Approximate values from a learned model for real and hypothetical materials (not simulated directly):

Crystal & Symmetry & Case & Method & Result \\
\hline
tetragonal YB$_8$ & I4/mmm & - & ML-DFT-r2SCAN & formation enthalpy -0.28 eV per atom \\
RuSi4P4 & P1 & - & ML-r²SCAN, quasi-harmonic to first order & direction-averaged linear expansion coefficient α$_L$(300 K) computed with the r2SCAN functional 4.8 ppm/K \\
trigonal CaMg$_5$P$_4$ & P$\bar{3}$m1 & - & ML-DFT-r2SCAN & m$_e$* 0.49 m₀ \\
CaZnC3O8 & P-1 & neutral Ca vacancy, Ca-rich & ML-DFT-r2SCAN & formation enthalpy 11.34 eV \\